Estimates for ideal, clean interfaces

formula  functional  remark  work of separation [J/m²]
orthorhombic NiGe(001) deposited on cubic ZnS(110)  estimated r2SCAN+rVV10  this method failed a lab check: work of separation  0.75
rhombohedral PtTe(0001) deposited on cubic ScPt(111)  estimated r2SCAN+rVV10  -  1.71
P63/mmc Be(0001) on F-43m NbRuSb(110)  estimated r2SCAN+rVV10  this method failed a lab check: work of separation  2.87
tetragonal NbPd3(001) deposited on tetragonal Sn(100)  estimated r2SCAN+rVV10  -  3.03
orthorhombic BaPd(010) deposited on orthorhombic Ca2SnO4(101)  estimated r2SCAN+rVV10  this method failed a lab check: work of separation  0.85
hexagonal Mg(10-10) deposited on B2 PrCd(111)  estimated r2SCAN+rVV10  -  1.53
hexagonal Ta2GaC(0001) deposited on cubic CsHgF3(100)  estimated r2SCAN+rVV10  this method failed a lab check: work of separation  4.18
cubic FeNi3(110) deposited on cubic Rb2PtCl6(110)  estimated r2SCAN+rVV10  this method failed a lab check: work of separation  0.94
cubic CuCl(100) deposited on B1 KF(100)  estimated r2SCAN+rVV10  -  0.37
Fm-3m ScS(100) on Fd-3m Bi2Ru2O7(100)  estimated r2SCAN+rVV10  -  2.41
P-3m1 CaZn2As2(10-11) on P63mc AlN(10-10)  estimated r2SCAN+rVV10  -  1.21
CrB-type TaB(010) deposited on tetragonal NiSi3P4(100)  estimated r2SCAN+rVV10  this method failed a lab check: work of separation  3.9
tetragonal Hf3Si2(100) deposited on cubic Rb2O(110)  estimated r2SCAN+rVV10  this method failed a lab check: work of separation  2.08
R-3m RbDyS2(0001) on P21/m V2O5(001)  estimated r2SCAN+rVV10  -  0.53
hexagonal V2AlC(0001) deposited on cubic Co3O4(111)  estimated r2SCAN+rVV10  this method failed a lab check: work of separation  4.59
interface between Cu3Au(111) and Ti-terminated tetragonal perovskite-structured PbTiO3(100)  estimated r2SCAN+rVV10  this method failed a lab check: a work of adhesion's change between two substrates  0.98
Pbcn AlTaO4(010) on Pmc21 ScAlN2(010) [wurtzite (10-10)]  estimated r2SCAN+rVV10  -  2.87
P63/m Nb3Se4(10-10) on R-3m Pt2Te3(0001)  estimated r2SCAN+rVV10  -  0.85
I4/mmm In(101) on Cmcm HfGe2(021)  estimated r2SCAN+rVV10  -  1.16
tetragonal NbAs(103) deposited on cubic CdTe(110)  estimated r2SCAN+rVV10  this method failed a lab check: work of separation  0.51
CrB-type NiB(010) deposited on tetragonal BaNb4O6(100)  estimated r2SCAN+rVV10  -  3.5
cubic PtAl(110) deposited on monoclinic CuAl(001)  estimated r2SCAN+rVV10  -  3.26
hexagonal Pt2B(10-10) deposited on cubic BAs(111)B  estimated r2SCAN+rVV10  this method failed a lab check: work of separation  2.83
cubic TiC(100) deposited on body-centered cubic Nb(100)  estimated r2SCAN+rVV10  -  3.77